* LiBaAs (lithium barium arsenide) (P$\bar{6}$m2), O incorporated on the As sublattice (O$_\text{As}$): ML-HSE06 hybrid DFT (remark: further charges may be stable) (0/+1) CTL above the VBM 1.14 eV
* ordered Mg$_{0.75}$Zn$_{0.25}$O (Pm$\bar{3}$m), Ni incorporated on the Zn sublattice (Ni$_\text{Zn}$): ML-r2SCAN with HSE06 band edges (remark: further charges may be stable) (0/+1) CTL above the VBM 0.87 eV
* Sr$_2$GeO$_4$ (Pnma), O self-interstitial (O$_\text{i}$): ML-HSE06 hybrid DFT (remark: further charges may be stable) (0/+1) CTL above the VBM 1.02 eV
* HS (R$\bar{3}$m), S monovacancy (V$_\text{S}$): ML-DD-RSH-CAM (remark: further charges may be stable) (0/+1) CTL above the VBM 1.00 eV